Estimates for ideal, clean interfaces

We ran ML-r²SCAN+rVV10 on Fm-3m HgF2(110) on P21/c Ag2SiS3(001) and found that its separation work is 0.49 J m⁻².

When the MgAl2O4(100)/Ba3V2O8(01-15) interface is calculated with ML-r²SCAN+rVV10, the separation work is 1.6 J m⁻².

We ran ML-r²SCAN+rVV10 on the Ti2N(110)/ThCl4(100) interface (remark: this method failed a lab check: work of separation) and found that its separation work is 0.81 J m⁻².

We ran ML-r²SCAN+rVV10 on the BaMgF4(010)/RbAu(100) interface and found that its separation work is 0.43 J m⁻².

We ran ML-r²SCAN+rVV10 on the Nb3S4(11-20)/Ta2Se(001) interface and found that its separation work is 0.46 J m⁻².

We ran ML-r²SCAN+rVV10 on the MnAs(10-10)/Ti3AlN(100) interface and found that its separation work is 2.3 J m⁻².

We ran ML-r²SCAN+rVV10 on Ia-3 In2O3(100) on Fm-3m LiCl(100) and found that its separation work is 0.68 J m⁻².

When the CsGeI3(11-20)/Ba2SnO4(001) interface is calculated with ML-r²SCAN+rVV10, the separation work is 0.2 J m⁻².

We ran ML-r²SCAN+rVV10 on P42/mnm Ti2N(111) on Fm-3m Ca(111) and found that its separation work is 1.9 J m⁻².

We ran ML-r²SCAN+rVV10 on the FeAl6(001)/Ca2PI(0001) interface (remark: this method failed a lab check: work of separation) and found that its separation work is 0.27 J m⁻².

When the Zr(0001)/ZrSi(111) interface is calculated with ML-r²SCAN+rVV10 (remark: this method has passed no lab check, and failed one on pairs that react), the ideal work of separation (W_sep) is 3.4 J m⁻².

We ran ML-r²SCAN+rVV10 on Pm-3m Fe4N(111) on Fm-3m Co(111) and found that its separation work is 5.08 J m⁻².

We ran ML-r²SCAN+rVV10 on the MnPt(110)/TiGa3(101) interface and found that its separation work is 3.41 J m⁻².

We ran ML-r²SCAN+rVV10 on the Mg2GeO4(110)/ZnCr2O4(110) interface and found that its separation work is 4.18 J m⁻².

When the PrCd(100)/WB(112) interface is calculated with ML-r²SCAN+rVV10, the separation work is 3.08 J m⁻².

When the Nb2B3(010)/Li2Te(110) interface is calculated with ML-r²SCAN+rVV10 (remark: this method failed a lab check: work of separation), the separation work is 1.15 J m⁻².

When I4/mcm Mo5Si3(101) on Pnma MoGe2(001) is calculated with ML-r²SCAN+rVV10, the separation work is 3.76 J m⁻².

When the MgCu2(100)/NbC(100) interface is calculated with ML-r²SCAN+rVV10, the separation work is 2.26 J m⁻².

When the Mo2GaC(10-10)/Zn2SnO4(001) [spinel (100)] interface is calculated with ML-r²SCAN+rVV10 (remark: this method failed a lab check: work of separation), the separation work is 1.41 J m⁻².

When the NbAu2(11-20)/Co2MnGa(100) interface is calculated with ML-r²SCAN+rVV10, the separation work is 4.07 J m⁻².

We ran ML-r²SCAN+rVV10 on the TaN(10-11) [P-62m]/ZnGa2S4(100) interface (remark: this method failed a lab check: work of separation) and found that its separation work is 1.61 J m⁻².

When the Ni3N(10-11)/Mo3B2(110) interface is calculated with ML-r²SCAN+rVV10, the separation work is 5.39 J m⁻².

When the NaN3(11-20)/PbS(100) interface is calculated with ML-r²SCAN+rVV10, the separation work is 0.29 J m⁻².

When I-42m V3S(100) on I4/mmm NbPd3(101) is calculated with ML-r²SCAN+rVV10, the separation work is 4.27 J m⁻².